compound	symmetry	case	method	remark	result
Sr0.72P0.28O0.375N0.697 glass	-	-	ML-DFT-r2SCAN	a learned potential made the glass	static dielectric constant ε_0 14.1
tetragonal V2W3	#129	(001) surface plane	ML-DFT-r2SCAN	-	WF 3.84 eV